Estimated by a model fitted to DFT

ML-predicted r2SCAN+rVV10 predicts that P6/mmm VB2(10-11) on P63mc MoN(10-11) has a work of separation of 2.99 J/m^2.
ML-predicted r2SCAN+rVV10 predicts that monoclinic Al2O3(100)/AgAuF4(100) has a work of separation of 0.57 J/m^2.
ML-predicted r2SCAN+rVV10 gives Ti3AlN(100)/AlNbO4(001) (remark: this method failed a lab check: work of separation) a work of separation of 1.44 J/m^2.
ML-predicted r2SCAN+rVV10 gives WC(10-10)/Cu2CdGeTe4(110) (remark: this method failed a lab check: work of separation) a work of separation of 1.38 J/m^2.
ML-predicted r2SCAN+rVV10 predicts that ThGe(100)/GaAs(100) (remark: this method failed a lab check: work of separation) has a work of separation of 1.3 J/m^2.
ML-predicted r2SCAN+rVV10 predicts that CuInTe2(110)/LiI(110) has a work of separation of 0.49 J/m^2.
ML-predicted r2SCAN+rVV10 predicts that AlN(11-20)/Ba3SiO5(001) has a work of separation of 1.34 J/m^2.
ML-predicted r2SCAN+rVV10 gives Fm-3m Co(111) on Pm-3m YbIn(110) a work of separation of 2.7 J/m^2.
ML-predicted r2SCAN+rVV10 gives P-3m1 Nd2O3(0001) on R-3m NiCl2(0001) a work of separation of 0.33 J/m^2.
ML-predicted r2SCAN+rVV10 gives Cu3Sn(001)/YSb(100) a work of separation of 1.13 J/m^2.
ML-predicted r2SCAN+rVV10 predicts that Tc(10-10)/Cr3Si(111) has a work of separation of 5.41 J/m^2.
ML-predicted r2SCAN+rVV10 predicts that HfTe2(0001)/Fe(100) has a work of separation of 1.05 J/m^2.
ML-predicted r2SCAN+rVV10 gives Mo2N(101)/Ti6O(10-10) a work of separation of 5.05 J/m^2.
ML-predicted r2SCAN+rVV10 gives Pnma SrRuO3(100) on F-43m VFeSb(110) (remark: this method failed a lab check: work of separation) a work of separation of 3.06 J/m^2.
ML-predicted r2SCAN+rVV10 predicts that F-43m AlAs(111)B on Fm-3m KH(100) has a work of separation of 0.99 J/m^2.
ML-predicted r2SCAN+rVV10 predicts that TiW(110) [bcc (110)]/MgAg(100) has a work of separation of 2.7 J/m^2.